Learned estimates of DFT results (not calculations).

Calculations on YIn<sub>3</sub>/diamond(110) with ML-r2SCAN yield an interface energy of 3.93 J/m2.

With ML-r2SCAN, we obtain for O and Nb on each other's sites in LiNb3O8 (Cmcm) (charge: 0) a defect formation energy E<sub>form</sub> of a closely spaced antisite pair of 7.31 eV.

With ML-r2SCAN+rVV10, we obtain for the (001) surface of NbNiTeSe (Pmna) an E<sub>vac</sub> − E<sub>F</sub> of 4.74 eV.

Calculations on hexagonal CdIn<sub>2</sub>N<sub>2</sub> (P6<sub>3</sub>/mmc) with ML-r2SCAN (remark: without LO-TO splitting) yield a top zone-centre optical mode of 528 cm^-1.